Within ML-DFT-HSE06, CaAgInF<sub>6</sub> [#163] is found to have an index of refraction (n) of 1.475. MnBrCl [#62] was studied in ML-r²SCAN and r²SCAN+rVV10, where its index of refraction (n) equals 1.89. GeNbSbO<sub>6</sub> [#60] was studied in ML-HSE06, on the structure from r²SCAN+U, of the electrons alone, at long wavelengths, where its index of refraction (n) equals 2.17. Within ML-DFT-HSE06, Zn3InBO6 [R3m] is found to have an index of refraction (n) of 1.88. Within ML-DFT-r2SCAN, Ca<sub>2</sub>Zr<sub>3</sub>TiO<sub>10</sub> [#55] is found to have an index of refraction (n) of 2.05. CoVNbO<sub>6</sub> [#60] was studied in ML-HSE06, on the structure from r²SCAN+U, of the electrons alone, at long wavelengths, where its index of refraction (n) equals 2.36. Bi<sub>25</sub>SbO<sub>40</sub> [#195] was studied in ML-DFT-HSE06, where its index of refraction (n) equals 2.32. RbPrSe4 [I4/mcm] was studied in ML-r²SCAN and r²SCAN+rVV10, where its index of refraction (n) equals 2.48. Within ML-HSE06, on the structure from r²SCAN+U, of the electrons alone, at long wavelengths, RbBa<sub>2</sub>CrO<sub>4</sub> [#11] is found to have an index of refraction (n) of 1.88. Li<sub>3</sub>O<sub>2</sub>F<sub>4</sub> [#136] was studied in ML-r²SCAN+U and HSE06, where its index of refraction (n) equals 1.542. Within ML-HSE06, on the structure from r²SCAN+rVV10, of the electrons alone, at long wavelengths, Ca<sub>7</sub>MnGeTe<sub>4</sub>Se<sub>5</sub> [#82] is found to have an index of refraction (n) of 2.48. MgBiF5 [P1] was studied in ML-DFT-HSE06, where its index of refraction (n) equals 1.559. Within ML-DFT-HSE06, Cu2Ga2SeS3 [C2] is found to have an index of refraction (n) of 2.59. Within ML-DFT-HSE06, NaLaPo<sub>2</sub> [#166] is found to have an index of refraction (n) of 2.70. CaReH<sub>9</sub> [#63] was studied in ML-DFT-HSE06, where its index of refraction (n) equals 1.92. Within ML-DFT-r2SCAN, YP<sub>3</sub>O<sub>9</sub> [#20] is found to have an index of refraction (n) of 1.608. Within ML-DFT-HSE06, Cu<sub>2</sub>Al<sub>2</sub>SeO<sub>3</sub> [#5] is found to have an index of refraction (n) of 2.07. CdAl<sub>2</sub>SiAs<sub>4</sub> [#111] was studied in ML-r²SCAN and r²SCAN+rVV10, where its index of refraction (n) equals 3.10. Within ML-DFT-r2SCAN, CeO<sub>2</sub> [#225] is found to have an index of refraction (n) of 2.60. Within ML-r²SCANh, of the electrons alone, at long wavelengths, KBi(NO<sub>3</sub>)<sub>3</sub>(OH) [#2] is found to have an index of refraction (n) of 1.658. TlNdSe<sub>2</sub> [#166] was studied in ML-DFT-HSE06, where its index of refraction (n) equals 2.70. Within ML-DFT-HSE06, LiV<sub>3</sub>O<sub>8</sub> [#14] is found to have an index of refraction (n) of 2.16. Within ML-DFT-HSE06, Ba<sub>2</sub>CuF<sub>6</sub> [#139] is found to have an index of refraction (n) of 1.590. Sr<sub>2</sub>ZnO<sub>3</sub> [#71] was studied in ML-DFT-HSE06, where its index of refraction (n) equals 1.92. ZrTeO<sub>5</sub> [#15] was studied in ML-DFT-HSE06, where its index of refraction (n) equals 2.00. Mg<sub>5</sub>P<sub>2</sub>Te<sub>2</sub> [#137] was studied in ML-r²SCAN, of the electrons alone, at long wavelengths, where its index of refraction (n) equals 2.50. NiScO<sub>3</sub> [#2] was studied in ML-DFT-HSE06, where its index of refraction (n) equals 2.48. YScO<sub>2</sub>S [#11] was studied in ML-DFT-HSE06, where its index of refraction (n) equals 2.13. Within ML-r²SCAN and HSE06, Sr2Cr2PbF14 [R3m] is found to have an index of refraction (n) of 1.529. Within ML-DFT-HSE06, ScSbS<sub>3</sub> [#11] is found to have an index of refraction (n) of 2.78. Within ML-DFT-HSE06, NaFeAsO<sub>4</sub> [#62] is found to have an index of refraction (n) of 1.75. Within ML-r²SCAN, of the electrons alone, at long wavelengths, NaScO2 [P63/mmc] is found to have an index of refraction (n) of 1.89.